These calculated values have been blurred a little, so none is exact

SiC (space group P63mc), B migration by the interstitial mechanism, 4H, charge +1 by approximate hybrid DFT (HSE06) => migration barrier (within the (0 0 1) plane) 0.97 eV
quartz (SiO₂) (space group P3₂21), As-C pair (As_Si–C_O) by approximate hybrid DFT (HSE06) (remark: As_Si–C_O(-3) has rearranged away from the named sites; the host may rearrange around As_Si–C_O(-3); As_Si–C_O(-3) may not be converged; As_Si–C_O can rearrange into a lower defect) => binding energy (positive if they attract) (As_Si(-1) + C_O(-2) → As_Si–C_O(-3)) -0.52 eV
bixbyite In2O3 (space group Ia-3), Si on In's site next to Ti on In's site by approximate hybrid DFT (HSE06) => transition level above valence band (+3/+2) -0.06 eV
Si, P-C pair (P_Si–Cᵢ) by approximate hybrid DFT (HSE06) => transition level above valence band (+1/0) 0.01 eV
GaN, Ca-vacancy pair (Ca_Ga–v_Ga) by approximate hybrid DFT (HSE06) (remark: the host may rearrange around Ca_Ga–v_Ga(-1); Ca_Ga–v_Ga can rearrange into a lower defect) => binding energy (positive if they attract) (Ca_Ga(-1) + v_Ga(0) → Ca_Ga–v_Ga(-1)) 1.15 eV
alpha-Al₂O₃ (space group R3̄c), C-Mg pair (C_Al–Mg_Al) by approximate hybrid DFT (HSE06) => binding energy (positive if they attract) (C_Al(+2) + Mg_Al(0) → C_Al–Mg_Al(+2)) 0.87 eV
ferroelectric orthorhombic HfO₂, Al-N pair (Al_Hf–N_O) by approximate hybrid DFT (HSE06) => transition level above valence band (+3/+1) 1.45 eV
ZnO, Brᵢ migration, q=+1 by approximate DFT (r2SCAN) (remark: In r2SCAN a form with the displaced host atom further from the guest, or the host further rearranged, lies up to 0.2 eV below the lowest compact form) => migration barrier (within the (0 0 1) plane) 0.6 eV
2H-WSe₂, P-P pair (P_Se–P_Se) by approximate hybrid DFT (HSE06) (remark: P_Se–P_Se(-1) has its parts in two layers) => binding energy (positive if they attract) (P_Se(-1) + P_Se(0) → P_Se–P_Se(-1)) -0.28 eV
rhombohedral LaAlO₃ (space group R3̄c), F-vacancy pair (F_O–v_O) by approximate hybrid DFT (HSE06) => binding energy (positive if they attract) (Fermi level at mid-gap) -0.28 eV
beta-Ga₂O₃ (space group C2/m), vacancy-H pair (v_O–Hᵢ) by approximate hybrid DFT (HSE06) (remark: the atom fills the vacancy) => binding energy (positive if they attract) (between neutral defects) 0.25 eV
Si₂N₂O (space group Cmc2₁), F-P pair (F_O–P_Si) by approximate hybrid DFT (HSE06) => binding energy (positive if they attract) (F_O(-1) + P_Si(-1) → F_O–P_Si(-2)) 0.61 eV
AlN, O-vacancy pair (O_N–v_N) by approximate hybrid DFT (HSE06) => transition level above valence band (0/-1) 4.47 eV
monoclinic ZrO2 (space group P21/c), Ge on Zr's site next to Hf on Zr's site by approximate hybrid DFT (HSE06) => transition level above valence band (0/-2) 4.08 eV
GaAs, B-Li pair (B_Ga–Liᵢ) by approximate hybrid DFT (HSE06) => binding energy (positive if they attract) (between neutral defects) -0.42 eV
HfZrO4 (space group Pc), Mg on Hf's site next to Sc on Hf's site, an ordered alloy by approximate hybrid DFT (HSE06) (remark: the host may rearrange around Mg_Hf–Sc_Hf(+2); the host may rearrange around Mg_Hf(+1); a lower state of Mg_Hf(+1) may be missing; the host may rearrange around Sc_Hf(+1)) => binding energy (positive if they attract) (Mg_Hf(+1) + Sc_Hf(+1) → Mg_Hf–Sc_Hf(+2)) 1 eV
InP, Be-Zn pair (Be_In–Zn_In) by approximate hybrid DFT (HSE06) (remark: the host may rearrange around Be_In–Zn_In(0)) => binding energy (positive if they attract) (between neutral defects) 0.46 eV
beta-Si₃N₄ (space group P6₃/m), B-Hf pair (B_Si–Hf_Si) by approximate hybrid DFT (HSE06) (remark: some electrons of B_Si–Hf_Si(-2) may be the host's own) => binding energy (positive if they attract) (B_Si(-1) + Hf_Si(-1) → B_Si–Hf_Si(-2)) 0.03 eV
C (space group Fd-3m), Be on C's site next to S on C's site by approximate hybrid DFT (HSE06) (remark: at or just beyond a band edge in HSE06) => transition level above valence band (+1/0) 0.11 eV
GaP, Ga-vacancy-assisted migration of Ga-site Si, q=-2 by approximate hybrid DFT (HSE06) => migration barrier (in all three dimensions) 2.46 eV